Machine-learning estimates, not calculations

[ML-estimated r²SCAN+rVV10] MnBi(101̄0)/Mg(101̄1): work of separation = 1.23 J/m^2
[ML-estimated r²SCAN+rVV10] YPd₃(100)/CoGa(110): work of separation = 3.22 J/m^2
[ML-estimated r²SCAN+rVV10] Fm-3m RbF(100) on Pnma SrHfO3(001): work of separation = 0.49 J/m^2
[ML-estimated r²SCAN+rVV10] NiGe(001)/Zr₃Te(110): work of separation = 4.31 J/m^2
[ML-estimated r²SCAN+rVV10] SnF₃(100)/SrSe(100): work of separation = 0.62 J/m^2
[ML-estimated r²SCAN+rVV10] Li(110)/MgMoN₂(101̄2) (remark: this method failed a lab check: work of separation): work of separation = 2.24 J/m^2
[ML-estimated r²SCAN+rVV10] Nb₃Pt(110)/NbFeSb(110) (remark: this method failed a lab check: work of separation): work of separation = 3.68 J/m^2
[ML-estimated r²SCAN+rVV10] Yb(100)/LiCl(100) (remark: this method failed a lab check: work of separation): work of separation = 0.44 J/m^2
[ML-estimated r²SCAN+rVV10] V(110)/Y₂O₃(110) (remark: this method failed a lab check: work of separation): work of separation = 1.88 J/m^2
[ML-estimated r²SCAN+rVV10] Ta₂N(101̄0)/Cs₂PtC₂(112̄0) (remark: this method failed a lab check: work of separation): work of separation = 1.59 J/m^2
[ML-estimated r²SCAN+rVV10] OsB₂(210) with a Fe(110) overlayer (remark: this method has passed no lab check, and failed one on pairs that react): work of separation = 3.76 J/m^2
[ML-estimated r²SCAN+rVV10] Pmmn TaNi3(010) on Im-3m Ta(111): work of separation = 5.76 J/m^2